Approximate values: calculated results with some random noise added.

For Be on Al's site next to Si on Al's site in wurtzite AlN (P63mc) (remark: at or just beyond a band edge in HSE06), the transition level above valence band (0/-2) expected from approximate DFT (r2SCAN) is about 4.84 eV.
Turning to C on La's site in hexagonal La2O3 (P-3m1) (remark: C_La(-5) may not be converged; C_La can rearrange into a lower defect; the host may rearrange around C_La(-5); the host may rearrange around C_La(-4)), the approximate DFT (r2SCAN) transition level above valence band (-4/-5) amounts to about 4.05 eV.
With approximate hybrid DFT (HSE06), the transition level above valence band (+1/0) for N on O's site next to a vacancy of O in monoclinic ZrO2 (P21/c) is 4.2 eV.
This section concerns a gallium atom occupying an aluminum lattice site next to a gallium atom occupying an aluminum lattice site in θ-aluminum(III) oxide (remark: some electrons of Ga_Al–Ga_Al(-2) may be the host's own; the host may rearrange around Ga_Al–Ga_Al(-2)), whose transition level above valence band (0/-2) in approximate DFT (r2SCAN) is about 5.47 eV.
For the transition level above valence band (+4/+3) for a barium atom occupying a hafnium lattice site next to a nitrogen atom occupying an oxygen lattice site in monoclinic hafnium(IV) oxide (P2₁/c) (remark: Ba_Hf–N_O(+4) may not be converged; the host may rearrange around Ba_Hf–N_O(+3); the host may rearrange around Ba_Hf–N_O(+4)), the approximate hybrid DFT (HSE06) value is about 0.4 eV.
Q: What is the approximate PBE0 transition level above valence band (+1/0) for C on O's site next to interstitial Cu in α-Al2O3 (R-3c) (remark: a level of C_O–Cu_i may be missing)? A: 3.81 eV.
In the case of a lanthanum atom occupying a hafnium lattice site next to a tungsten atom occupying a hafnium lattice site in hafnium zirconate (HfZrO₄) (Pc, ordered mixed crystal) (remark: some electrons of La_Hf–W_Hf(-4) may be the host's own; some electrons of La_Hf–W_Hf(-5) may be the host's own; La_Hf–W_Hf(-5) may not be converged), the transition level above valence band (-4/-5) from approximate hybrid DFT (HSE06) is 5.05 eV.
Next is C on Si's site next to a vacancy of Si in zinc-blende SiGe (F-43m, an ordered alloy) (remark: C_Si–v_Si(0) can rearrange into a lower defect; C_Si–v_Si can rearrange into a lower defect), where approximate hybrid DFT (HSE06) puts the transition level above valence band (+1/0) at -0.06 eV.
We consider B on C's site next to interstitial H in 4H-SiC (P63mc) (remark: at or just beyond a band edge in HSE06), for which the approximate DFT (r2SCAN) transition level above valence band (+1/0) is -0.14 eV.
For a system consisting of interstitial Mn in diamond cubic Si (Fd-3m), the approximate hybrid DFT (HSE06) transition level above valence band (+2/+1) is about 0.18 eV.
When a hafnium atom occupying an indium lattice site next to a gallium monovacancy in indium gallium zinc oxide (InGaZnO₄) (P2/m, ordered mixed crystal) (remark: Hf_In–v_Ga(+2) can rearrange into a lower defect; the host may rearrange around Hf_In–v_Ga(+2); the host may rearrange around Hf_In–v_Ga(+1); Hf_In–v_Ga can rearrange into a lower defect) is treated with approximate hybrid DFT (HSE06), the transition level above valence band (+2/+1) is about 0.15 eV.
For the transition level above valence band (+1/0) of a calcium atom occupying an aluminum lattice site next to a magnesium atom occupying an aluminum lattice site in α-aluminum(III) oxide (R3̄c) (remark: the host may rearrange around Ca_Al–Mg_Al(+1)), approximate hybrid DFT (HSE06) yields about 1.04 eV.
For the transition level above valence band (+4/+3) of a nitrogen atom occupying an oxygen lattice site next to an yttrium atom occupying a hafnium lattice site in hafnium zirconate (HfZrO₄) (Pc, ordered mixed crystal) (remark: the host may rearrange around N_O–Y_Hf(+4); N_O–Y_Hf(+4) may not be converged), approximate hybrid DFT (HSE06) yields about 1.35 eV.
Entry for a nitrogen atom occupying an oxygen lattice site next to an oxygen monovacancy in zircon-type hafnium(IV) silicate: approximate PBE0 transition level above valence band (+2/+1) = 2.48 eV.
Density functional theory with approximate PBE0 puts the transition level above valence band (+3/+2) for a molybdenum atom occupying an indium lattice site next to a zirconium atom occupying an indium lattice site in bixbyite diindium trioxide (Ia3̄) at about 2.40 eV.
